Estimates, from a fitted model

For each compound: ML-estimated bulk modulus K [GPa]; ML-estimated linear thermal expansion coefficient [ppm/K]
CeFe4Bi12, 63, 17
K7TbPdBr12, 13.6, 35
Ca3P0.5Pb0.5N, 63, 14
Sm2MgY2O7, 147, 10
Si0.39Ge0.61C, 206, 3.1
ErCd3, 66, 18
CeC, 88, 9
MnVSe3, 49.7, 14
Rh0.36Pd0.64, 214, 11
TmV2, 91, 8
AgCl5Ti [Immm, no. 71], 17.9, 26
Na(RuSb3)4, 99, 12
Pd3Pt2S8, 55, 8
SrAg4B2O6, 71, 16
Pt3W, 292, 7.6
BaZn(SiO3)2, 75, 11
KMo3Pd2, 106, 13
Fe0.75Cr0.25, 160, 11
WC12 [P6/mmm], 208, 4.0
Cd2PdO4 [Imma], 153, 10
Ni0.8Zn0.2O, 185, 11
LaZnCu2, 66, 17
Li0.03Cu0.97S0.91, 75, 15
Y2Ga4S9, 58, 10
YP2, 82, 10
In3N2, 105, 12
Ru0.9Au0.1, 289, 7.3
TbSiPd2, 125, 13
CeCrSb3, 77, 14
CeRhAl5, 101, 12
Fe4Ge, 142, 12
GaSb0.96As0.04, 57, 6.5